interface of In₀.₂₅Ga₀.₇₅As₀.₇₅Sb₀.₂₅ with indium phosphide, strained to InP (001) by ML-HSE06+SOC (remark: this method failed a lab check) → hole barrier from the first layer into the second 0.7 eV
a-La₀.₇Pb₀.₂₁Si₀.₀₉O₀.₄₄₃N₀.₆₆₅ by ML-DFT-r2SCAN (remark: a learned potential made the glass) → static dielectric constant 28
ZnIn₂SiN₄ (space group Pc), N-on-Zn antisite defect, growth conditions giving the lowest defect formation energy by ML-r2SCAN with HSE06 band edges (remark: further charges may be stable) → formation energy with Fermi level in mid gap 6.3 eV
Sc4CoNi3 (space group P4/mmm) by ML-DFT-r2SCAN → bulk modulus 111 GPa